Cs₂ScAlS₄O₁₆ (space group P-3m1, #164) by ML-r2SCAN => formation energy per atom -2.1 eV per atom
Ti2SnPtO8 (space group R3m) by ML-r2SCAN+rVV10 => formation energy per atom -2.3 eV per atom